Compound & Symmetry & Functional & Drude plasma frequency [eV] \\
\hline
Ni₄Cu₂Ti₅Ba₂ & No. 166 & ML-r2SCAN & 2.2 \\
Nb₁₃As₂Se₄S₁₂ & No. 12 & ML-r2SCAN+rVV10 & 1.6 \\
PtIr₂Ni₁₄Fe₄ & No. 164 & ML-r2SCAN & 4.5 \\
Ti₂MoS₄ & No. 62 & ML-r2SCAN+U & 1.3 \\
La₄O₃Br & No. 65 & ML-r2SCAN & 3.5 \\
BeZr₄N₂ & No. 63 & ML-r2SCAN & 3.2 \\
Ir₅Ti₆Te & No. 8 & ML-r2SCAN & 2.1 \\
NdGeSi & Imma & ML-r2SCAN & 5.1 \\
InZr₄C₂Se & No. 187 & ML-r2SCAN & 3.2 \\
Tb2B2C3 & Cmmm & ML-r2SCAN & 3.5 \\
FeRe4Ni3Sb8 & Pnma & ML-r2SCAN & 2.1 \\
Ba₅LaYP₂ & No. 123 & ML-r2SCAN & 1.6 \\
HfTa2Ir3 & Cmmm & ML-r2SCAN & 5.5 \\
AuRh₄Nb₂Ca₂ & No. 71 & ML-r2SCAN & 3.4 \\
Ga₂Ta₁₀Gd₁₅ & No. 137 & ML-r2SCAN & 1.9 \\
Ba5B5Sn & P-6m2 & ML-r2SCAN & 2.0 \\